formula & space group & case & functional & remark & result \\
\hline
β-Ga$_{1.75}$In$_{0.25}$O$_3$–β-Ga$_{0.75}$Al$_{1.25}$O$_3$ heterointerface on a (001) β-Ga$_2$O$_3$ substrate & - & - & an ML model of a dielectric-dependent hybrid with spin–orbit coupling & this method failed a lab check & electron barrier from the first layer into the second 1.3 eV \\
CaTi$_{0.5}$Hf$_{0.5}$O$_3$–LaGaO$_3$ heterointerface on a (001) NdScO$_3$ substrate & - & - & an ML model of a dielectric-dependent hybrid with spin–orbit coupling & this method failed a lab check & hole barrier from the first layer into the second -0.1 eV \\
As1 B1 Fe1 O5(10$\bar{1}$0) slab & P3$_1$21, trigonal & from the bulk band edges & ML-r2SCAN meta-GGA & - & ionization potential 6.0 eV \\
Ge1 Sc1 Ti2 & P2$_1$/m, monoclinic & - & ML-r2SCAN meta-GGA & - & estimated band gap 0.0 eV \\